# Properties predicted by machine learning for possibly hypothetical materials

Within ML-r2SCAN, amorphous SiO₂-Al₂O₃-MgO-TiO₂ (24.2 mol% Al₂O₃, 13.7 mol% MgO and 5 mol% TiO₂, balance SiO₂) (remark: a learned potential made the glass) is found to have an energy of formation of -3.00 eV atom⁻¹.
Within ML-r2SCAN+D3, amorphous Te₇₁Si₂₉ (remark: a learned potential made the glass) is found to have an energy of formation of 0.02 eV atom⁻¹.
Within ML-r2SCAN+D3, amorphous Te₆₂Ge₂₅Ga₉As₄ (remark: a learned potential made the glass) is found to have an energy of formation of -0.02 eV atom⁻¹.
Within ML-r2SCAN+D3, amorphous Si₂₇Ta₂₅Se₂₅Te₂₃ (remark: a learned potential made the glass) is found to have an energy of formation of -0.54 eV atom⁻¹.
Within ML-r2SCAN, amorphous Si70Nb30 oxide (remark: a learned potential made the glass) is found to have an energy of formation of -2.87 eV atom⁻¹.
amorphous SiO₂-SrO-La₂O₃ (25.9 mol% SrO and 3.6 mol% La₂O₃, balance SiO₂) was studied in ML-r2SCAN (remark: a learned potential made the glass), where its energy of formation equals -3.10 eV atom⁻¹.
Within ML-r2SCAN, amorphous Mg₀.₃₈Si₀.₃₅Y₀.₂Ti₀.₀₇O₀.₉₁N₀.₄₁ (remark: a learned potential made the glass) is found to have an energy of formation of -2.52 eV atom⁻¹.
amorphous S₅₆Se₁₉Sb₁₆Ge₉ was studied in ML-r2SCAN+D3 (remark: a learned potential made the glass), where its energy of formation equals -0.10 eV atom⁻¹.
amorphous Te₅₅Ge₂₀Sb₁₉As₆ was studied in ML-r2SCAN+D3 (remark: a learned potential made the glass), where its energy of formation equals 0.04 eV atom⁻¹.
amorphous Te₉₁Se₅Ga₄ was studied in ML-r2SCAN+D3 (remark: a learned potential made the glass), where its energy of formation equals 0.08 eV atom⁻¹.
Within ML-r2SCAN+D3, amorphous Ge₆₅Sb₂₉Te₆ (remark: a learned potential made the glass) is found to have an energy of formation of -0.01 eV atom⁻¹.
Within ML-r2SCAN+D3, amorphous S₄₃Ge₄₂Ga₁₅ (remark: a learned potential made the glass) is found to have an energy of formation of -0.25 eV atom⁻¹.
amorphous Al68As32 oxynitride with 26% N was studied in ML-r2SCAN (remark: a learned potential made the glass), where its energy of formation equals -2.28 eV atom⁻¹.
amorphous Te₄₆Ge₄₅Sb₉ was studied in ML-r2SCAN+D3 (remark: a learned potential made the glass), where its energy of formation equals 0.05 eV atom⁻¹.
Within ML-r2SCAN+D3, amorphous Si₆₈Ga₃₂ (remark: a learned potential made the glass) is found to have an energy of formation of -0.49 eV atom⁻¹.
amorphous La₂O₃/Al₂O₃-doped SiO₂ (11.6 mol% La₂O₃ and 4.7 mol% Al₂O₃) was studied in ML-r2SCAN (remark: a learned potential made the glass), where its energy of formation equals -3.10 eV atom⁻¹.
amorphous SrO-doped SiO₂ (4 mol% SrO) was studied in ML-r2SCAN (remark: a learned potential made the glass), where its energy of formation equals -2.94 eV atom⁻¹.
Within ML-r2SCAN, amorphous Ge53Y47 oxynitride with 36% N (remark: a learned potential made the glass) is found to have an energy of formation of -2.22 eV atom⁻¹.
Within ML-r2SCAN, amorphous Sr63As37 oxide (remark: a learned potential made the glass) is found to have an energy of formation of -2.72 eV atom⁻¹.
Within ML-r2SCAN+D3, amorphous Se₅₀S₄₂Si₈ (remark: a learned potential made the glass) is found to have an energy of formation of -0.06 eV atom⁻¹.
amorphous As35Si8Ga36Te21 was studied in ML-r2SCAN+D3 (remark: a learned potential made the glass), where its energy of formation equals -0.21 eV atom⁻¹.
amorphous Si₀.₆₅Y₀.₂₆Ti₀.₀₉O₁.₄₃N₀.₂₉ was studied in ML-r2SCAN (remark: a learned potential made the glass), where its energy of formation equals -2.81 eV atom⁻¹.
amorphous SiO₂-SrO-La₂O₃ (25.7 mol% SrO and 11.7 mol% La₂O₃, balance SiO₂) was studied in ML-r2SCAN (remark: a learned potential made the glass), where its energy of formation equals -3.23 eV atom⁻¹.
Within ML-r2SCAN+D3, amorphous S₇₁Ga₂₃As₆ (remark: a learned potential made the glass) is found to have an energy of formation of -0.31 eV atom⁻¹.
amorphous Si₀.₅₃La₀.₄₇O₁.₄₉N₀.₁₈ was studied in ML-r2SCAN (remark: a learned potential made the glass), where its energy of formation equals -3.13 eV atom⁻¹.
amorphous As64La36 oxynitride with 7% N was studied in ML-r2SCAN (remark: a learned potential made the glass), where its energy of formation equals -2.43 eV atom⁻¹.
amorphous Si73Al24Y3 oxynitride with 18% N was studied in ML-r2SCAN (remark: a learned potential made the glass), where its energy of formation equals -2.58 eV atom⁻¹.
amorphous SiO₂-La₂O₃-Ta₂O₅-SrO (22.1 mol% La₂O₃, 15.9 mol% Ta₂O₅ and 9.7 mol% SrO, balance SiO₂) was studied in ML-r2SCAN (remark: a learned potential made the glass), where its energy of formation equals -3.26 eV atom⁻¹.
Within ML-r2SCAN, amorphous Si₀.₅₃Sc₀.₂₄Sr₀.₂₃O₁.₁₆N₀.₃₃ (remark: a learned potential made the glass) is found to have an energy of formation of -2.79 eV atom⁻¹.
Within ML-r2SCAN+D3, amorphous Se₄₁As₃₈Sb₂₁ (remark: a learned potential made the glass) is found to have an energy of formation of -0.02 eV atom⁻¹.
amorphous Al₂O₃/Ta₂O₅-doped SiO₂ (8.3 mol% Al₂O₃ and 2.8 mol% Ta₂O₅) was studied in ML-r2SCAN (remark: a learned potential made the glass), where its energy of formation equals -2.93 eV atom⁻¹.
Within ML-r2SCAN, amorphous Si₀.₅₉Ga₀.₄₁O₁.₁₃N₀.₄₄ (remark: a learned potential made the glass) is found to have an energy of formation of -2.13 eV atom⁻¹.